# ML estimates (not calculations)

Formula; Method; Remark; Energy of formation from the elements [eV per atom]
a-Pb0.37Ti0.3Si0.17Nb0.16O1.71; ML-r2SCAN+rVV10; a learned potential made the glass; -2.63
a-La0.82P0.12Al0.06O1.62; ML-r2SCAN+rVV10; a learned potential made the glass; -3.59
amorphous S70Nb18W12 oxide; ML-r2SCAN+rVV10; a learned potential made the glass; -1.95
a-W0.68Zn0.19Ga0.13O2.425; ML-r2SCAN+rVV10; a learned potential made the glass; -2.16